Machine-learning estimates for possibly hypothetical materials.

GdBi2O6 (space group I4/mmm), (103) surface; ML-r²SCAN+rVV10; γ_surf: 0.91 J/m²
Ca4Hg3P (space group I4/mmm, #139), (101)-oriented surface; ML-r2SCAN; γ_surf: 0.71 J/m²
disodium dichromate (space group C2/m, #12), (001)-oriented surface; ML-r2SCAN; γ_surf: 0.24 J/m²
Ce2Tc (space group Pnma, #62), (001)-oriented surface; ML-r2SCAN; γ_surf: 1.05 J/m²
TiVSi3 (space group Cmcm), (001) surface; ML-PBEsol; γ_surf: 2.08 J/m²
SrNb2Se(P4Se13)(P2Se7) (space group C2/m, #12), (11-1)-oriented surface; ML-r2SCAN; γ_surf: 0.11 J/m²
Ti3Ge (space group Cmcm, #63), (041)-oriented surface; ML-r2SCAN; γ_surf: 1.94 J/m²
LaZr2VO8 (space group I-42m), (001) surface; ML-r2SCAN; γ_surf: 0.92 J/m²